Surrogate-model predictions

When a defect pair of Be at the Mo position and Sr at the Mo position in molybdenite (MoS2) [P6_3/mmc, No. 194] is calculated with ML-HSE (remark: shallow levels aren't counted), the trap depth Ec − Et (3-/2-) is 0.26 eV.
When a defect pair of C at the O position and Fe at the Hf position in ferroelectric orthorhombic HfO2 is calculated with estimated HSE (remark: shallow levels aren't counted), the trap depth Ec − Et (4+/5+) is 4.3 eV.
We ran surrogate HSE on a defect pair of Zr at the In position and a vacancy on the Zn sublattice in InGaZnO4 [P2/m, No. 10] (ordered mixed crystal) (remark: shallow levels aren't counted) and found that its trap depth Ec − Et (1-/1+) is 2.13 eV.
We ran ML-estimated HSE on a defect pair of C at the O position and a vacancy on the Si sublattice in low quartz (SiO2) (remark: shallow levels aren't counted) and found that its trap depth Ec − Et (2-/1-) is 2.36 eV.
When interstitial C next to interstitial Ni in rutile TiO2 [P42/mnm] is calculated with surrogate HSE (remark: shallow levels aren't counted), the trap depth Ec − Et (3+/5+) is 1.31 eV.
We ran estimated HSE on a defect pair of C at the Al position and Nb at the Al position in sapphire (Al2O3) (remark: shallow levels aren't counted) and found that its trap depth Ec − Et (4-/3-) is 0.89 eV.
When a defect pair of Ga at the Ge position and Fe at an interstitial site in rutile GeO2 is calculated with ML-HSE (remark: shallow levels aren't counted), the trap depth Ec − Et (0/1+) is 1.25 eV.
We ran surrogate HSE on N on O's site next to interstitial vanadium (V, which isn't a vacancy) in wurtzite BeO [P63mc] (remark: shallow levels aren't counted) and found that its trap depth Ec − Et (1-/0) is 1.52 eV.
We ran estimated HSE on a defect pair of C at an interstitial site and Li at an interstitial site in Ge-I (remark: shallow levels aren't counted) and found that its trap depth Ec − Et (1-/0) is 0.02 eV.
We ran ML-predicted HSE on B on Ga's site next to F on As's site in zinc-blende GaAs [F-43m] (remark: shallow levels aren't counted) and found that its trap depth Ec − Et (2-/0) is 0.04 eV.
We ran ML-HSE on a defect pair of Y at the Ga position and H at an interstitial site in wurtzite GaN [P6_3mc, No. 186] (remark: shallow levels aren't counted) and found that its trap depth Ec − Et (1-/1+) is 0.37 eV.
When a defect pair of B at the Si position and Y at the Si position in beta-Si3N4 is calculated with surrogate HSE (remark: shallow levels aren't counted), the trap depth Ec − Et (1-/0) is 4.66 eV.